| Crystal | Symmetry | Case | Functional | Remark | Result |
|---|---|---|---|---|---|
| TiNi4Zn5 | P4/mmm | - | ML-r²SCAN | - | abs. cross section per particle volume (small sphere in water, 400–700 nm) 20.4 μm²/μm³ |
| CuInZnZr | No. 47 | - | ML-r²SCAN | - | CIELAB lightness 69.8 |
| CuInS₃Sr(101) slab | No. 62 | - | ML-r²SCAN | - | predicted surface gap 0.40 eV |
| Cu₂S₂Se₂Tl₂Zr | No. 62 | Li_Cu center, at the allowed chemical potentials that minimize its formation energy | ML-r²SCAN+rVV10 with HSE06 band edges | further charges may be stable | defect formation energy ΔH_D,q (q = -1, E_F = E_V) 1.95 eV |